cubic Rb2LiYCl6 (Fm-3m) by ML-r2SCAN+rVV10 => hole mass 1.81 m_e
a-ZrO2–Mo3Re interface by ML-r²SCAN (remark: a learned potential made the glass) => unrelaxed work of separation 2.99 J/m²